Estimated by a model fitted to DFT

formula & theory & remark & work of separation [J/m²] \\
\hline
iron disulfide (100)/hexagonal gallium nitride (11-20) & ML-estimated r2SCAN+rVV10 & - & 2.37 \\
cesium chloride (110)/lanthanum oxytelluride (103) & ML-estimated r2SCAN+rVV10 & - & 0.45 \\
iridium (001) in contact with nickel germanide (111) (MnP type) & ML-estimated r2SCAN+rVV10 & this method has passed no lab check, and failed one on pairs that react & 4.33 \\
magnesium (0001)/trinickel silicide (111) & ML-estimated r2SCAN+rVV10 & - & 2.65 \\
magnesium (0001) in contact with magnesium tungstate (−111) (wolframite type) & ML-estimated r2SCAN+rVV10 & this method failed a lab check: a work of adhesion's change between two substrates & 1.06 \\
V3Ge (100)/nickel carbide (10-14) & ML-estimated r2SCAN+rVV10 & - & 4.6 \\
Fm-3m LiF(100) on Pnnm In4Se3(100) & ML-estimated r2SCAN+rVV10 & - & 0.33 \\
tin selenide (100) (Pnma)/barium hexafluorotitanate (11-20) & ML-estimated r2SCAN+rVV10 & - & 0.23 \\
strontium zinc oxide (001)/zirconium silicate (100) & ML-estimated r2SCAN+rVV10 & - & 2.31 \\
HoTl (111)/osmium (0001) & ML-estimated r2SCAN+rVV10 & - & 3.33 \\
Fm-3m TiN(100) on Pmn21 Cu3AsS4(010) & ML-estimated r2SCAN+rVV10 & this method failed a lab check: work of separation & 1.13 \\
Pt3Ge (101)/LaZn5 (0001) & ML-estimated r2SCAN+rVV10 & - & 3.62 \\
Co2MnSi (110)/hafnium digermanide (010) & ML-estimated r2SCAN+rVV10 & - & 3.34 \\
chromium tetraboride (101)/Gd2BiO2 (001) & ML-estimated r2SCAN+rVV10 & - & 2.87 \\
HoTl (110)/Co2MnGa (100) & ML-estimated r2SCAN+rVV10 & - & 3.17 \\
P-4m2 HgCdTe2(112) [zincblende (110)] on R-3m RbHoSe2(10-14) & ML-estimated r2SCAN+rVV10 & - & 0.37 \\